Estimates for ideal, clean interfaces

{"compound": "film of cubic Sr3SnO(110) on cubic Lu2O3(110)", "method": "ML-predicted r²SCAN+rVV10", "remark": "this method failed a lab check: work of separation", "work per unit area to separate the interface into two free surfaces [J m-2]": 1.18}
{"compound": "film of hexagonal Hf3Al3C5(0001) on cubic LaCd(111)", "method": "ML-predicted r²SCAN+rVV10", "work per unit area to separate the interface into two free surfaces [J m-2]": 2.39}
{"compound": "film of tetragonal NbAs(001) on hexagonal ScB2(0001)", "method": "ML-predicted r²SCAN+rVV10", "work per unit area to separate the interface into two free surfaces [J m-2]": 5.18}
{"compound": "film of CaCu5-type YCo5(10-10) on trigonal Sb2Te(0001)", "method": "ML-predicted r²SCAN+rVV10", "work per unit area to separate the interface into two free surfaces [J m-2]": 1.92}
{"compound": "film of tetragonal Nb5Si3(101) on monoclinic BiO2(100)", "method": "ML-predicted r²SCAN+rVV10", "remark": "this method failed a lab check: work of separation", "work per unit area to separate the interface into two free surfaces [J m-2]": 5.83}
{"compound": "C2/m Ni3Sn4(100) on P63mc MoN(10-10)", "method": "ML-predicted r²SCAN+rVV10", "work per unit area to separate the interface into two free surfaces [J m-2]": 2.39}
{"compound": "P42/mnm MoO2(001) on Fddd TiGe2(111)", "method": "ML-predicted r²SCAN+rVV10", "work per unit area to separate the interface into two free surfaces [J m-2]": 1.34}
{"compound": "film of tetragonal Ca3BN3(110) on α-CdP2(100)", "method": "ML-predicted r²SCAN+rVV10", "work per unit area to separate the interface into two free surfaces [J m-2]": 0.77}